These calculated values have been blurred a little, so none is exact

According to approximate HSE06, vanadium incorporated on the Si sublattice next to As incorporated on the Si sublattice in 4H-carborundum has an E_bind (positive if bound) for (As_Si-vanadium_Si) (q = +2) from As_Si (q = +1) + vanadium_Si (q = +1) of -0.32 eV.

At the approximate HSE06 level, migration of the Be interstitial in α-quartz silicon(IV) oxide (P3₂21, No. 154) (+2 charge state) shows a migration energy barrier along the [0 0 1] direction of 0.83 eV.

According to approximate HSE06, a vacancy on the La sublattice next to F incorporated on the O sublattice in rhombohedral lanthanum aluminum oxide (R3̄c, No. 167) has a trap level E_t − E_v (0/-) of 0.53 eV.

According to approximate HSE06, H at an interstitial site next to a vacancy on the O sublattice in disilicon dinitride oxide (Cmc2₁, No. 36) (remark: v_O–H_i(+3) is lower with its parts further apart; the atom fills the vacancy) has a trap level E_t − E_v (3+/+) of -0.46 eV.